compound, space group, case, theory, electron band mass [m₀]
NaPrSnSe3, P3m1, -, ML-r2SCAN+rVV10, 0.5
Be2Ga2S5, P21, -, ML-r2SCAN, 0.6
C15H10BrSO2, Cc, -, ML-r2SCAN+rVV10, 6
Na2CeUCl8, P2/m, -, ML-r2SCAN+U+rVV10, 20
K5CaTaP4, I-4c2, -, ML-r2SCAN+rVV10, 1.3
Sr2Cu3O4F2, I4/mmm, -, ML-r2SCAN, 1.1
Ba2Bi2S5, Ima2, -, ML-r2SCAN+rVV10, 0.4
TlF3, P6122, -, ML-r2SCAN, 0.3
Ra2InTaO6, Fm-3m, -, ML-r2SCAN, 1.5
Ta3Te3I2Br7, Cm, -, ML-r2SCAN+rVV10, 1.7
KMg2Zn2As3, P4mm, -, ML-r2SCAN+rVV10, 0.24
Sr2ScInTe5, Cmc21, -, ML-r2SCAN+rVV10, 0.5
AgZnAlF6, P-31c, -, ML-r2SCAN, 0.5
Na2FeAgH6, P-3m1, -, ML-r2SCAN, 2.1
K2VS2F, P-3m1, -, ML-r2SCAN, 3
Ba3Sr6Bi14B3O24F21, P4mm, -, ML-r2SCAN, 0.5
Ca3MgAl2Ag2O8, I-42m, -, ML-r2SCAN+rVV10, 0.5
Li6Y3In2N7, P63/mmc, -, ML-r2SCAN, 0.3
CaLaTiWO6, Pc, -, ML-r2SCAN+U, 2.6
Rb4CeGd3S8, R-3m, -, ML-r2SCAN+rVV10, 0.9
Bi2SiS5, R3c, -, ML-r2SCAN+rVV10, 0.5
Bi2SeTe2, Pnma, carriers: electrons, "ML-HSE06 with spin-orbit coupling where it matters, over all directions", 0.26
Y6O5F8, C222, -, ML-r2SCAN, 1.1
C6H7Br2NO, P1, -, ML-r2SCAN, 5
GdHoAl3RhCl18, P3112, -, ML-r2SCAN+rVV10, 21
NaCaGaF6, P-31c, -, ML-r2SCAN, 0.6
K2UGeO6, P42/m, -, ML-r2SCAN, 39
ScWMnO8, P3m1, -, ML-r2SCAN+rVV10, 4
RbBaTiTaO6, P3m1, -, ML-r2SCAN, 0.9
lanthanum indate (LaInO3), Pna21, -, ML-r2SCAN, 0.4
Ca2ZrSnN4, R-3m, -, "ML-HSE06 with spin-orbit coupling where it matters, over all directions", 0.5
C12H12AgGe3O5, P-1, -, ML-r2SCAN+rVV10, 3